Surrogate-model predictions

Q: What does ML-estimated r2SCAN+rVV10 give for P4/mmm CoPt(001)/P-3m1 Ho<sub>2</sub>O<sub>2</sub>Se(0001) (remark: this method failed a lab check: work of separation)?
A: The work of separation per unit area is 1.9 J m⁻².

Task: estimate the ML-estimated r2SCAN+rVV10 result for I4/mmm NbPd<sub>3</sub>(001)/Im-3m Cr(100).
Answer: work of separation per unit area 3.8 J m⁻²

Q: What does ML-estimated r2SCAN+rVV10 give for Cmcm SrSn(111)/P6<sub>3</sub>/mmc Pt<sub>2</sub>B(0001)?
A: The work of separation per unit area is 2.5 J m⁻².

Task: estimate the ML-estimated r2SCAN+rVV10 result for P2<sub>1</sub>/c Co<sub>2</sub>Al<sub>9</sub>(101)/R-3m B<sub>6</sub>As(01-12) (remark: this method failed a lab check: work of separation).
Answer: work of separation per unit area 2.6 J m⁻²

Q: What does ML-estimated r2SCAN+rVV10 give for P6<sub>3</sub>/mmc Hf<sub>2</sub>S(10-10)/Cmcm InI(001) (remark: this method failed a lab check: work of separation)?
A: The work of separation per unit area is 1.2 J m⁻².

Q: What does ML-estimated r2SCAN+rVV10 give for I-42d CuInS<sub>2</sub>(110)/R-3m RbSmO<sub>2</sub>(10-14)?
A: The work of separation per unit area is 0.8 J m⁻².

Task: estimate the ML-estimated r2SCAN+rVV10 result for Pnnm Zr<sub>2</sub>Se(100)/Fm-3m Au(100).
Answer: work of separation per unit area 2.2 J m⁻²

Task: estimate the ML-estimated r2SCAN+rVV10 result for I4/mmm Pt<sub>2</sub>Si(112)/Pa-3 CuS<sub>2</sub>(100).
Answer: work of separation per unit area 1.2 J m⁻²

Task: estimate the ML-estimated r2SCAN+rVV10 result for Ta-terminated TaB<sub>2</sub>(0001) with a TiN(001) overlayer (remark: this method has passed no lab check, and failed one on pairs that react).
Answer: interface separation energy 2.8 J m⁻²

Task: estimate the ML-estimated r2SCAN+rVV10 result for Ta<sub>2</sub>O<sub>5</sub>(111) with a TiN(001) overlayer (remark: this method failed a lab check: a work of adhesion's change between two substrates).
Answer: interface separation energy 1.1 J m⁻²

Task: estimate the ML-estimated r2SCAN+rVV10 result for R-3m RbTbSe<sub>2</sub>(10-11)/P3<sub>1</sub>21 Se(10-10).
Answer: work of separation per unit area 0.3 J m⁻²

Q: What does ML-estimated r2SCAN+rVV10 give for P63/mmc WB2(0001) on Fm-3m ThO2(111) (remark: this method failed a lab check: work of separation)?
A: The work of separation per unit area is 1.6 J m⁻².